Estimates from a network trained on simulations for materials that may not exist:

ML-r2SCAN+rVV10 gives N-terminated Ti3AlN(111) covered by Sn(100) (remark: this method failed a lab check) a work of separation (WoS) of 1.72 J/m^2.

ML-r2SCAN gives LuAl5B28RuC3 (space group R3) an E_f of -0.13 eV per atom.

an ML model of a dielectric-dependent hybrid + SOC gives SrTi0.75Sn0.25O3/BaTi0.75Zr0.25O3, (001) orientation, at the in-plane lattice constant of SrTiO3 (remark: this method failed a lab check) a valence-band edge of SrSn0.25Ti0.75O3 above that of BaZr0.25Ti0.75O3 of -0.07 eV.

ML-r2SCAN predicts that TmFePt4 (space group F-43m) has a compression modulus of 198 GPa.